Approximate values from a learned model for materials that may not exist (not calculations).

We ran ML-HSE06 on the (301) surface of Cd4V2O9 (P2_1/m) (from the bulk band edges) and found that its ionization energy is 7.5 eV.

When monolayer Sb2Te3 on Cd(0001) is calculated with ML-r²SCAN+rVV10, the unrelaxed work of adhesion is 0.5 J/m^2.

We ran ML-HSE06 on Pb2CrGe2O7Br (P4bm) and found that its formation energy is -1.6 eV per atom.

We ran ML-r2SCAN on the (11-1) surface of V2Ni4Pt3 (C2/m) and found that its work function is 4.6 eV.

We ran ML-HSE06 + spin-orbit coupling on Si/Si0.15625Ge0.84375, coherently strained to (001)-oriented Si0.25Ge0.75 (remark: this method failed a lab check) and found that its conduction-band edge of Si0.15625Ge0.84375 above that of Si is 0.8 eV.

When the (10-1) surface of CsRbAgAs (P2_1/m) (from the bulk band edges) is calculated with ML-r²SCAN+rVV10, the ionization energy is 2.0 eV.

We ran ML-r2SCAN on Al3AsP2O12 (Fmmm) and found that its effective mass (holes) is 2.3 m₀.

When the (100) surface of Sr2AlGeP (P2_1/m) (from the bulk band edges) is calculated with ML-HSE06, the ionization energy is 3.0 eV.

We ran ML-r²SCAN+rVV10 on KRbLaCl5 (C2/c) and found that its effective mass (holes) is 10 m₀.

When non-crystalline Ta0.79La0.14Si0.07O2.325 is calculated with ML-r²SCAN with HSE06's shift (remark: a learned potential made the glass; this method failed a lab check), the predicted E_Tauc is 4.8 eV.

When La3Sc3Bi2O12 (P-6) is calculated with ML-r2SCAN, the rigidity modulus is 55 GPa.

We ran ML-r2SCAN on Y2CoNiAg2 (Amm2) and found that its predicted band gap is 0.0 eV.

When Co3Se8 (R-3) is calculated with ML-r²SCAN+rVV10, the rigidity modulus is 57 GPa.

We ran ML-r2SCAN on Ca2ZnF6 (P2_1/c) and found that its electron band mass is 0.6 m₀.

When FrCr2RhO8 (P-3m1) is calculated with ML-r2SCAN, the effective mass (holes) is 2.6 m₀.

We ran ML-r2SCAN on La11MgIn6Ag5Rh (Cmmm) and found that its rigidity modulus is 19 GPa.

When Y3Mg3PtZnAl (P-6) is calculated with ML-r2SCAN, the unscreened plasma frequency is 3.5 eV.

When Na3BiSe3 (I-43m) is calculated with ML-r²SCAN+rVV10, the rigidity modulus is 12 GPa.

We ran ML-r²SCAN with HSE06 band edges on hydrogen at an interstitial site in Y2Te2Se (R-3m) (in the growth that favours it most) (remark: further charges may be stable) and found that its E_form (EF at midgap) is 1.6 eV.

We ran ML-HSE06 on a learned potential's paths on vacancy-mediated barium self-diffusion in Ba5Nb6Sb3I13F2 (P2_12_12) (ion charge: 2, path: the easiest) and found that its barrier height for migration is 1.3 eV.

When Se migration by the interstitial mechanism in WSe2 (R3m) (path: the easiest) is calculated with ML-r²SCAN+rVV10 on a learned potential's paths, the barrier height for migration is 0.2 eV.

We ran ML-r2SCAN on the (001) surface of TiY2Al5 (P4/nmm) and found that its fluorine adsorption energy calculated with the r²SCAN functional is -2.3 eV.

When CsCuO(110) [Cmcm] covered by Co(10-11) [P6_3/mmc] is calculated with ML-r²SCAN+rVV10 with HSE06 band edges (remark: this method failed a lab check), the electron barrier height is 1.6 eV.

We ran ML-r2SCAN on a neutral Ba vacancy in BaCaAl4O8 (Imm2) (Ba-rich) and found that its energy of formation is 11.3 eV.